an ML model of a dielectric-dependent hybrid + SOC predicts that the junction between β-AlInₓGa₁₋ₓO₃ (x = 0.5) and β-(AlₓGa₁₋ₓ)₂O₃ (x = 0.375) on β-Ga₂O₃(001) (remark: this method failed a lab check) has a conduction band offset of β-Al₀.₇₅Ga₁.₂₅O₃ with respect to β-AlIn₀.₅Ga₀.₅O₃ of 0.49 eV.

an ML model of a dielectric-dependent hybrid + SOC gives the junction between β-AlInₓGa₁₋ₓO₃ (x = 0.5) and β-Al₁.₂₅In₀.₅Ga₀.₂₅O₃ on β-AlIn₀.₂₅Ga₀.₇₅O₃(010) (remark: this method failed a lab check) a conduction band offset of β-Al₁.₂₅In₀.₅Ga₀.₂₅O₃ with respect to β-AlIn₀.₅Ga₀.₅O₃ of 0.39 eV.

an ML model of a dielectric-dependent hybrid + SOC predicts that the junction between β-Al₀.₂₅In₀.₂₅Ga₁.₅O₃ and β-In₂O₃ on β-Al₀.₅In₀.₂₅Ga₁.₂₅O₃(001) (remark: this method failed a lab check) has a conduction band offset of β-In₂O₃ with respect to β-Al₀.₂₅In₀.₂₅Ga₁.₅O₃ of -1.13 eV.

an ML model of a dielectric-dependent hybrid + SOC predicts that the junction between Ba₀.₅Pb₀.₅Zr₀.₅Ti₀.₅O₃ and NaSbO₃ on PrScO₃(001) (remark: this method failed a lab check) has a conduction band offset of NaSbO₃ with respect to Ba₀.₅Pb₀.₅Zr₀.₅Ti₀.₅O₃ of -1.94 eV.

an ML model of a dielectric-dependent hybrid + SOC predicts that the junction between LaGaₓY₁₋ₓO₃ (x = 0.5) and KTaₓNb₁₋ₓO₃ (x = 0.25) on LSAT(001) (remark: this method failed a lab check) has a conduction band offset of KTa₀.₂₅Nb₀.₇₅O₃ with respect to LaGa₀.₅Y₀.₅O₃ of -3.85 eV.

an ML model of a dielectric-dependent hybrid + SOC gives the junction between BiAl0.75Lu0.25O3 and sodium niobate, (001) orientation, at the in-plane lattice constant of AgTaO3 (remark: this method failed a lab check) a conduction band offset of NaNbO₃ with respect to BiAl₀.₇₅Lu₀.₂₅O₃ of -0.35 eV.

an ML model of a dielectric-dependent hybrid + SOC predicts that the junction between LaAlₓSc₁₋ₓO₃ (x = 0.75) and BaₓSr₁₋ₓTiO₃ (x = 0.5) on Ba₀.₅Sr₀.₅Sn₀.₂₅Ge₀.₇₅O₃(001) (remark: this method failed a lab check) has a conduction band offset of Ba₀.₅Sr₀.₅TiO₃ with respect to LaAl₀.₇₅Sc₀.₂₅O₃ of -2.48 eV.

an ML model of a dielectric-dependent hybrid + SOC gives the junction between BiScO₃ and CaHfO₃ on SrHf₀.₇₅Sn₀.₂₅O₃(001) (remark: this method failed a lab check) a conduction band offset of CaHfO₃ with respect to BiScO₃ of 2.07 eV.